A fitted model's guesses.

Task: estimate the ML-r2SCAN+rVV10 result for K2ZnGeS4 (P41).
Answer: effective mass of holes 1.81 mₑ

Task: estimate the ML-r2SCAN result for a NbSbS(201) slab (P213) (from the bulk band edges).
Answer: valence band maximum below the vacuum level 4.97 eV

Task: estimate the ML-r2SCAN+rVV10 result for LaCuMgSe3 (R-3).
Answer: formation energy per atom -1.48 eV per atom

Q: What does ML-r2SCAN give for amorphous Si0.54Y0.34Ti0.12O0.68N0.77 (remark: a learned potential made the glass)?
A: The low-frequency dielectric constant is 14.5.

Q: What does ML-r2SCAN give for InAgPt4Rh3 (C2/m)?
A: The ωp is 3.72 eV.

Task: estimate the ML-r2SCAN result for a neutral Ge vacancy (V_Ge) in Ti4GeOs (C2/m) (Ge-rich growth conditions).
Answer: defect formation enthalpy ΔHf 3.23 eV

Task: estimate the ML-r2SCAN and r2SCAN+rVV10 result for MgCu3Pd4F24 (R3).
Answer: high-frequency dielectric constant 3.71

Q: What does ML-r2SCAN give for a Be2AlGaCl3F3(001) slab (Amm2)?
A: The valence band maximum below the vacuum level is 6.40 eV.

Task: estimate the ML-HSE06 result for Ag2MnSe3S (P63/mmc).
Answer: estimated VBM–CBM gap 0.00 eV

Q: What does ML-r2SCAN+rVV10 give for P4/mmm Sr2Nb5O9(001) on Pmc21 ScAlN2(010) [wurtzite (10-10)] (remark: this method failed a lab check)?
A: The ideal work of separation (W_sep) is 1.81 J m⁻².

Q: What does ML-r2SCAN give for SnSi8C9 (P3m1)?
A: The ε_elec from r2SCAN is 6.88.

Task: estimate the ML-r2SCAN+rVV10 with HSE06 band edges result for Ir(001) bonded to Y2Si2O7(111).
Answer: n-type barrier height 2.97 eV